According to ML-r2SCAN, NbSn6Zr11 in P-31m has an imaginary part of the interband dielectric function at 1.5 eV of 23.1.
According to ML-r2SCAN, Cs3H7Mg2 in I4/mmm has a m*_DOS,h of 3.09 m0.
At the ML-r²SCAN+U+rVV10 shifted to the HSE06 gap level, AtBaIrO2 in Cmcm shows a RI at 589 nm of 2.33.
According to ML-r²SCAN+U, CoFeMgO18Ti7 in P21 has a predicted hydrostatic deformation potential of the lowest direct gap (dE/d ln V) of -1.22 eV.